amorphous Al0.69Si0.31O0.95N0.47 by ML-r2SCAN (remark: a learned potential made the glass) -> static dielectric constant ε0 8.4
BaSi/CdTe(001) by ML-r2SCAN -> interfacial energy -1.36 J/m2